# Neural-network predictions (not first-principles results)

ML-r²SCAN run on NiZn3HfGe3 in Pmmn finished: phonon-limited resistivity at 300 K = 30.1 μΩ cm
ML-r2SCAN with HSE06 band edges run on ScZn/Si (111) interface (remark: this method failed a lab check) finished: electron barrier = 0.18 eV
ML-r²SCAN run on Mg7Hf in P42/mnm finished: plasma frequency = 3.82 eV
ML-r2SCAN with HSE06's shift run on glassy Ge0.21Si0.15Te0.64 (remark: a learned potential made the glass; this method failed a lab check) finished: predicted Tauc gap = 0.70 eV